## InGaO<sub>3</sub> [R-3, No. 148], substitutional tin on the indium site
ML-hybrid DFT (HSE06) results
remark: further charges may be stable
charge-state transition level (+/0) referenced to the VBM: 3.42 eV